Estimated by a model fitted to DFT

| Formula | Theory | Remark | Result |
|---|---|---|---|
| Cmcm Sr2Ta2O7(010) on Fd-3m MgAl2O4(100) | surrogate r²SCAN+rVV10 | - | interface separation energy 1.1 J/m² |
| LaCd(100)/In(001) | surrogate r²SCAN+rVV10 | - | interface separation energy 2.1 J/m² |
| P42/mnm SnO2(110) on P42/mnm MnO2(100) | surrogate r²SCAN+rVV10 | - | interface separation energy 1.5 J/m² |
| ZrTe5(010)/Tc(0001) | surrogate r²SCAN+rVV10 | - | interface separation energy 1.5 J/m² |
| Pm-3m FeNi3(110) on C2/c LaNbO4(110) | surrogate r²SCAN+rVV10 | this method failed a lab check: work of separation | interface separation energy 1.2 J/m² |
| Re(10-10)/NbIr(100) | surrogate r²SCAN+rVV10 | - | interface separation energy 5 J/m² |
| thortveitite-type Y2Si2O7(110)/AgMg(110) interface | surrogate r²SCAN+rVV10 | this method failed a lab check: a work of adhesion's change between two substrates | work of interfacial separation per unit area 1.1 J/m² |
| AgMg(110) on Sr-ended SrHfO3(101) (orthorhombic perovskite structure) | surrogate r²SCAN+rVV10 | this method failed a lab check: a work of adhesion's change between two substrates | work of interfacial separation per unit area 0.7 J/m² |
| TaIr3(100)/KZnF3(100) | surrogate r²SCAN+rVV10 | this method failed a lab check: work of separation | interface separation energy 1.9 J/m² |
| I4/mmm Ba2SnO4(001) on I4/mmm Ca4As2O(001) | surrogate r²SCAN+rVV10 | - | interface separation energy 0.7 J/m² |
| IrGe(001)/YMg(110) | surrogate r²SCAN+rVV10 | - | interface separation energy 3.3 J/m² |
| baryte-type BaSO4(100)/Al(001) interface | surrogate r²SCAN+rVV10 | this method failed a lab check: a work of adhesion's change between two substrates | work of interfacial separation per unit area 0.5 J/m² |